- ScPt₃(100) contact to hafnium triselenide (001): ML-r2SCAN+rVV10 with HSE06 band edges (remark: this method failed a lab check) electron barrier 0.06 eV
- Mg₄Sn₃GeN₈ in P-1: ML-DFT-HSE06 static dielectric constant 10.8
- bismuth(01-12) contact to silicon triboride (010): ML-r2SCAN+rVV10 with HSE06 band edges (remark: this method failed a lab check) electron barrier 0.82 eV
- FeCoAl₁₂ in Amm2, (001) slab: an ML model of the study of adsorption in HSE06+D4 (starting from r2SCAN's structures) adsorption energy of CO by HSE06+D4 -1.27 eV
- Ba₇CaMg₄Sb₈ in P312, missing Sb atom (VSb): ML-r2SCAN+rVV10 with HSE06 band edges (remark: further charges may be stable) transition level above valence band (+1/0) 1.14 eV
- In₀.₈₁₂₅Al₀.₁₈₇₅As₀.₃₁₂₅P₀.₆₈₇₅/Al₀.₇₅In₀.₂₅P heterostructure, strained to InP (001): ML-HSE06 + spin-orbit coupling (remark: this method failed a lab check) electron barrier from the first layer into the second 0.07 eV
- β-Al0.75Ga1.25O3/β-Al1.25Ga0.75O3 on β-AlIn0.25Ga0.75O3(010): an ML model of a dielectric-dependent hybrid + spin-orbit coupling (remark: this method failed a lab check) hole barrier from the first layer into the second 0.09 eV
- NbRhSb in F-43m, paired Nb-on-Sb and Sb-on-Nb antisites, charge: 0: ML-DFT-r2SCAN energy to exchange two nearby atoms 0.76 eV
- TiSi₂O₃N₂ in Cmcm: ML-DFT-r2SCAN hole mass 1.03 m_e
- melt-quenched amorphous 60.1SiO₂-17.8Y₂O₃-17.2ZrO₂-4.9B₂O₃ (mol%): ML-r2SCAN+rVV10 (remark: a learned potential made the glass) Young's modulus 86 GPa
- amorphous SiO2/HfO2 with an oxide layer of 75% V and 25% P: ML-DFT-r2SCAN (remark: a learned potential made the glass; this method failed a lab check; the HfO2 is largely crystalline) threshold shift -0.303 V
- Hf₃Sn₄ in Cmcm, (001) slab: ML-DFT-PBEsol work function 4.31 eV
- InSn₄ in Imma: ML-DFT-r2SCAN formation energy 0.14 eV per atom
- Ca₃LaAsSe₃ in I-43m, neutral missing Se atom (VSe), Se-rich: ML-r2SCAN+rVV10 formation energy 5.04 eV
- Ba4Ga2AsN in Cm: ML-DFT-r2SCAN predicted band gap 0.00 eV
- amorphous Si45B31Na24 oxide: ML-r2SCAN+rVV10 (remark: a learned potential made the glass) Young's modulus 43.0 GPa
- Ba₂SiSe₄ in P2₁/c: ML-r2SCAN and r2SCAN+rVV10 electronic permittivity 5.27
- Cs₂Tl₃Bi₅O₁₀ in C2/c: ML-DFT-r2SCAN predicted band gap 2.22 eV
- Ga17O21N3 in Cm: ML-DFT-HSE06 predicted band gap 3.33 eV
- I4122 CdAs2(100) on Pcca BiGaO3(100): ML-r2SCAN+rVV10 with HSE06 band edges valence offset (film less substrate) 1.99 eV
- VFe(SeO3)2 in Pna21, (100) surface, from the bulk band edges: ML-r2SCAN+U ionization energy 6.45 eV
- NiTeO₄ in P2₁/c, (011) slab: ML-DFT-r2SCAN ionization energy 7.36 eV
- Ta₂MoCr in P4/mmm, paired Mo-on-Cr and Cr-on-Mo antisites, charge: 0: ML-DFT-r2SCAN energy to exchange two nearby atoms -0.10 eV
- VNi2 on Ge(111): ML-r2SCAN with HSE06 band edges (remark: this method failed a lab check) electron barrier 0.60 eV